Estimates, from a fitted model

Columns: ML-estimated forbidden gap [eV]; ML-estimated average atomic volume [Å³/atom]; ML-estimated Debye temperature [K]; ML-estimated isotropic shear modulus [GPa]; ML-estimated elastic modulus E [GPa]
P2Te 1.21 24.8 237 20 48.1
InSbSe3 (P2_1/m, No. 11) 1.21 26.5 175 15 38.3
PdSe0.1S0.9 0.84 17.36 272 33 87
N0.97P0.03 6.24 18.42 125 2.0 5.1
BiLiMg0.95Zn0.05 0.39 25.5 250 24 55
KLuO6Ti2 3.27 11.72 531 100 244
Ga4P2SiTe 1.74 22.6 339 42 104
Li0.43Cu1.57ZnSnS4 1.61 20.1 307 28 71
RbAg4S3 1.29 22.4 171 13 33.4
Fe0.07P0.85Ta0.15S2 1.95 24.4 206 10 25.4
AsCd3HS4 2.39 22.5 203 15 39.8
Mn4SSe3 2.94 23.5 219 16 42.4
Sr1.6Ba0.4IO 2.54 28.7 181 17 43.5
Cs0.58K0.42SnI3 1.47 43.5 115 7.0 18.2
ZrGe0.92Si0.08O3 3.29 14.44 396 43 110
Co0.25Zn0.75I2 3.33 35.8 128 8 21.7
Re0.9Ba0.1O2 (I4_1/amd, No. 141) 0.34 11.70 410 80 212
K0.75Na2.25AlF6 10.27 12.75 447 28 67
Ag3NiTe2 0.17 20.7 157 17 47.4
BiOBr0.46I0.54 1.83 22.8 157 22 54
Cd0.8Ba0.2Sc2O4 4.59 12.61 498 69 179
FeC2O4H2 3.48 12.69 346 14 37.1
Ta1.95Nb0.05O5 (C2/c, No. 15) 4.13 12.17 413 79 204
Ba2FeBrO3 2.33 19.30 270 28 73